Surrogate-model predictions

Q: What does ML-r²SCAN+rVV10 give for R-3m KLaO2(0001) on P63/mmc BaAgSb(10-12)?
A: The work of separation W_sep is 0.26 J/m².

Q: What does ML-r²SCAN+rVV10 give for a D88 Ti5Si3(10-10)/orthorhombic ScAlO3(001) stack (remark: this method failed a lab check: work of separation)?
A: The work of separation W_sep is 2.76 J/m².

Task: estimate the ML-r²SCAN+rVV10 result for I4/m Ti5Te4(100) on Fm-3m DyH2(110).
Answer: work of separation W_sep 1 J/m²

Q: What does ML-r²SCAN+rVV10 give for Fm-3m MgO(100) on P-4m2 AlGaAs2(100) [zincblende (110)]?
A: The work of separation W_sep is 0.51 J/m².

Task: estimate the ML-r²SCAN+rVV10 result for a monoclinic GdNbO4(22-1)/cubic Si(111) stack.
Answer: work of separation W_sep 1.84 J/m²

Task: estimate the ML-r²SCAN+rVV10 result for a cubic Nb3Sn(111)/cubic Laves phase ScNi2(111) stack.
Answer: work of separation W_sep 3.68 J/m²

Q: What does ML-r²SCAN+rVV10 give for a La(111)/IrO2(110) (rutile structure) stack (remark: this method has passed no lab check, and failed one on pairs that react)?
A: The work of separation W_sep is 5.07 J/m².

Task: estimate the ML-r²SCAN+rVV10 result for a CrB-type TaB(010)/α-Ta(100) stack.
Answer: work of separation W_sep 7.16 J/m²

Task: estimate the ML-r²SCAN+rVV10 result for a trigonal Ta2C(0001)/cubic Laves phase ZrW2(110) stack.
Answer: work of separation W_sep 4.95 J/m²

Q: What does ML-r²SCAN+rVV10 give for a tetragonal CoPt(001)/tetragonal SnF4(001) stack (remark: this method failed a lab check: work of separation)?
A: The work of separation W_sep is 1.03 J/m².

Task: estimate the ML-r²SCAN+rVV10 result for an orthorhombic CrB(010)/hexagonal TiB2(10-12) stack.
Answer: work of separation W_sep 4.35 J/m²

Task: estimate the ML-r²SCAN+rVV10 result for an orthorhombic Nb3B4(001)/tetragonal InGaSb2(001) [zincblende (100)] stack (remark: this method failed a lab check: work of separation).
Answer: work of separation W_sep 2.72 J/m²